# Output of a DFT surrogate for known or invented materials (not calculations)

* In0.25Ga0.75As/GaAs0.75Sb0.25 on Ge(110): ML-HSE06 + spin-orbit coupling (remark: this method failed a lab check) conduction band lineup (second layer measured from the first layer) 0.2 eV
* Zn0.5Cd0.5S/Si0.25Ge0.75 on GaAs(001): ML-HSE06 + spin-orbit coupling (remark: this method failed a lab check) conduction band lineup (second layer measured from the first layer) 0.3 eV